Surrogate-model predictions:

ML-r²SCAN+rVV10 predicts that Sb and O on each other's sites in Ge17H15CdSbO6 (C2/c) (charge: 0) has a ΔE for site exchange of a nearby atom pair of 2.7 eV. ML-r²SCAN+rVV10 gives a-C:H (92 at.% C and 8 at.% H, mass density 3.112 g cm⁻³) (remark: a learned potential made the glass) an elastic modulus (E) of 702 GPa.